Within ML-r2SCAN+rVV10, Pnma PtSi(101) on Cmcm LaRh(010) (remark: this method failed a lab check) is found to have a work of separation W_sep of 2.65 J/m^2.
Si9S2 (space group P-4m2) was studied in ML-r2SCAN+rVV10, where its bulk modulus K equals 58 GPa.